Estimates for ideal, clean interfaces

| Formula | Method | Remark | Work of separation [J/m²] |
|---|---|---|---|
| zirconium(10-11)/tungsten diselenide (0001) stack | ML-predicted r2SCAN+rVV10 | this method failed a lab check: work of separation | 1.8 |
| potassium nitrate (11-20)/calcium cyanamide (01-12) stack | ML-predicted r2SCAN+rVV10 | - | 0.5 |
| TaIr3(100)/cesium lead chloride (100) stack | ML-predicted r2SCAN+rVV10 | this method failed a lab check: work of separation | 1.7 |
| gold(111)/CaPdF6(10-11) stack | ML-predicted r2SCAN+rVV10 | this method failed a lab check: work of separation | 1 |
| antimony(0001)/scandium trialuminide (111) stack | ML-predicted r2SCAN+rVV10 | - | 0.9 |
| SrGd2O4(001)/magnesium oxide (100) stack | ML-predicted r2SCAN+rVV10 | - | 0.6 |
| Pd16S7(110)/molybdenum phosphide (10-11) stack | ML-predicted r2SCAN+rVV10 | - | 3.1 |
| diyttrium carbide (10-14)/holmium(10-10) stack | ML-predicted r2SCAN+rVV10 | - | 1.9 |
| PdGa(100)/TiIr3(100) stack | ML-predicted r2SCAN+rVV10 | - | 3.7 |
| potassium chloride (001)–palladium(111) interface | ML-predicted r2SCAN+rVV10 | this method failed a lab check: a work of adhesion's change between two substrates | 0.5 |
| Pd3Te2(021)/bismuth(01-12) stack | ML-predicted r2SCAN+rVV10 | - | 1.3 |
| Cu3Al(001)/yttrium phosphide (100) stack | ML-predicted r2SCAN+rVV10 | - | 2 |